{"compound": "Fd-3m Si(100) with an I4/mmm Ba2ZnN2(101) overlayer", "method": "ML-r2SCAN+rVV10", "interface dipole potential step ΔV [eV]": -3.40}
{"compound": "P63/mmc MoTe2(0001) on Fd-3m ZnRh2O4(110)", "method": "ML-r2SCAN+rVV10", "interface dipole potential step ΔV [eV]": -0.69}
{"compound": "P63/mmc Na3Sb(0001) with a P-3m1 SnSe2(0001) overlayer", "method": "ML-r2SCAN+rVV10", "interface dipole potential step ΔV [eV]": 2.55}
{"compound": "Fm-3m BaO(100) with a F-43m CdS(110) overlayer", "method": "ML-r2SCAN+rVV10", "interface dipole potential step ΔV [eV]": 2.40}
{"compound": "Pnma YCrO3(001) on Fm-3m ZrO2(111), fit 3", "method": "ML-r2SCAN+rVV10", "interface dipole potential step ΔV [eV]": -0.83}
{"compound": "Ia-3 Gd2O3(110) with a Fd-3m TiW(100) [bcc (100)] overlayer", "method": "ML-r2SCAN+rVV10", "interface dipole potential step ΔV [eV]": 2.42}
{"compound": "I4/mmm Ba4As2O(001) with a Fm-3m KF(100) overlayer, fit 2", "method": "ML-r2SCAN+rVV10", "interface dipole potential step ΔV [eV]": -1.37}
{"compound": "P63/mmc BN(0001) with a P2/c InNbO4(010) overlayer", "method": "ML-r2SCAN+rVV10", "interface dipole potential step ΔV [eV]": 0.34}